{"compound": "TaNbNi6", "space_group": "No. 25", "method": "ML-DFT (PBEsol)", "ΔE_f [eV/atom]": -0.33}
{"compound": "K5SnP3", "space_group": "No. 14", "method": "ML-r2SCAN meta-GGA", "effective mass of holes [mₑ]": 4.4}
{"compound": "Mg2Zn17", "space_group": "No. 166", "method": "ML-r2SCAN meta-GGA", "ΔE_f [eV/atom]": -0.02}
{"compound": "Y3PdTe2", "space_group": "C2/m", "system": "(021) surface", "method": "ML-r2SCAN+rVV10", "workfunction [eV]": 3.29}
{"compound": "InWN3", "space_group": "No. 24", "method": "ML-HSE06 + spin-orbit coupling", "m_e* [mₑ]": 0.63}
{"compound": "Cd3BeS4", "space_group": "No. 215", "system": "Ni_Cd", "method": "an ML model of the study of a defect (r2SCAN+rVV10, against HSE06's band edges, with one trapped carrier's self-interaction removed)", "remark": "further charges may be stable", "formation energy of the defect with the Fermi level at mid-gap, under growth conditions that favour it [eV]": 0.51}
{"compound": "CrZr2O6", "space_group": "No. 38", "method": "ML-r2SCAN+U", "remark": "without LO-TO splitting", "highest optical phonon frequency at Γ [cm⁻¹]": 770}
{"compound": "MgMn5O6", "space_group": "P21", "method": "ML-r2SCAN meta-GGA", "effective mass of holes [mₑ]": 3.9}
{"compound": "Al0.875In0.125Sb/Ga0.6875Al0.3125N heterostructure, pseudomorphic on GaN(0001)", "method": "ML-HSE06 + spin-orbit coupling", "remark": "this method failed a lab check", "conduction band step from In0.125Al0.875Sb to Al0.3125Ga0.6875N [eV]": 0.47}
{"compound": "Sc2Sn3PbSe7", "space_group": "Cm", "method": "ML-HSE06 hybrid DFT", "estimated bandgap [eV]": 0.97}
{"compound": "Y7Sc4SbN12", "space_group": "No. 156", "method": "ML-r2SCAN meta-GGA", "ΔE_f [eV/atom]": -1.80}
{"compound": "ZnAl2S4(110)/Na4OI2(001) heterojunction", "method": "ML-r2SCAN+rVV10 with HSE06 band edges", "valence band step from Na4OI2 to ZnAl2S4 [eV]": -1.75}
{"compound": "Mg2Hf3O8", "space_group": "No. 212", "method": "ML-r2SCAN meta-GGA", "ΔE_f [eV/atom]": -3.44}
{"compound": "Si3As4", "space_group": "No. 227", "method": "ML-HSE06 hybrid DFT", "clamped-ion dielectric permittivity ε(∞)": 12.9}
{"compound": "TbFeZr4", "space_group": "No. 55", "method": "ML-r2SCAN meta-GGA", "bulk modulus K [GPa]": 82}
{"compound": "amorphous Ge8Te63Se22S7", "method": "ML-r2SCAN+rVV10", "remark": "a learned potential made the glass", "formation energy E_f [eV/atom]": 0.05}